Machine-learning estimates, not calculations

Q: What does ML-estimated r²SCAN+rVV10 give for P-6m2 WC(11-20) on P63/mmc La(0001)?
A: The work of separation per unit area is 3.3 J/m^2.